ML-r²SCAN shifted to the HSE06 gap predicts that Cs7SrFe2B15O30 (space group R32) has a long-wavelength refractive-index anisotropy of 0.0127.
ML-r²SCAN shifted to the HSE06 gap predicts that Mg3AsN (space group #62) has a long-wavelength refractive-index anisotropy of 0.0141.
ML-r²SCAN+rVV10 shifted to the HSE06 gap gives WMoSeS3 (space group #187) a long-wavelength refractive-index anisotropy of 0.75.
ML-r²SCAN shifted to the HSE06 gap predicts that SrMgZnN2 (space group Immm) has a long-wavelength refractive-index anisotropy of 0.239.
ML-r²SCAN+rVV10 shifted to the HSE06 gap gives RaSe2S (space group P-421m) a long-wavelength refractive-index anisotropy of 0.134.
ML-r²SCAN shifted to the HSE06 gap predicts that Cu2CdGeSe4 (space group #82) has a long-wavelength refractive-index anisotropy of 0.050.
ML-r²SCAN+U+rVV10 shifted to the HSE06 gap gives BiMo2Se2Cl7 (space group #142) a long-wavelength refractive-index anisotropy of 0.163.
ML-r²SCAN shifted to the HSE06 gap predicts that Tb3MnGaS7 (space group P63) has a long-wavelength refractive-index anisotropy of 0.034.